Estimates from a network trained on simulations for materials that may not exist (not simulated directly):

| crystal | symmetry | functional | remark | result |
|---|---|---|---|---|
| amorphous Ta50Ti45La5 oxide | - | ML-r²SCAN+rVV10 | a learned potential made the glass | density 6.19 g/cm³ |
| interface between SbSi and a-Al2O3 | - | ML-r2SCAN meta-GGA | a learned potential made the glass; this method failed a lab check | effective work function 4.35 eV |
| RbCoBaF6 | C2 | ML-HSE06 hybrid DFT | - | predicted band gap 4.06 eV |
| CdCo4HgSe8 | P2_1 | ML-r2SCAN meta-GGA | without LO-TO splitting | top optical phonon 285 cm⁻¹ |